Estimates from a network trained on simulations.

At the ML-r2SCAN meta-GGA level, the Mg–Sc antisite pair in La-Mg-Au-Sc compound La3Mg2Au3Sc (#38) (charge: 0) shows a swap energy ΔE_swap for two nearby atoms of 0.3 eV.